ML estimates for possibly hypothetical materials

wolframite nickel tungstate was studied in ML-r2SCAN meta-GGA, where its effective mass of a hole (m*h) equals 3.6 m_e.

non-crystalline Ga15Sb60Te25 was studied in ML-r²SCAN+rVV10 (remark: a learned potential made the glass), where its mass density (ρ) equals 5.94 g/cm3.